Output of a DFT surrogate for materials that may not exist (not first-principles results):

## interface between Y3Ge5 and 4H-SiC(0001)
ML-r²SCAN results
interface energy: 1.56 J/m²

## interface between TiGa3 and AlAs(110)
ML-r²SCAN results
interface energy: 1.17 J/m²